# Neural-network predictions for known or invented materials (not calculations)

When YInSnTe₄ [P2₁, no. 4] is calculated with ML-r2SCAN+rVV10 and r2SCAN, the maximum d33 over all directions is 20.6 pC/N.
We ran ML-r²SCAN on SrLa3SbSe4 [R3] (at 300 K) and found that its frequency at 50% cumulative lattice thermal conductivity is 44.1 1/cm.
We ran ML-r²SCAN on Ga₂Si₂O₇ [C2/c, no. 15] and found that its glass limit of κ_lat is 1.76 W m⁻¹ K⁻¹.
When AuAl5S8 [P-42m] is calculated with ML-r2SCAN + spin-orbit coupling, the valence-band spin splitting Δv is 0.20 meV.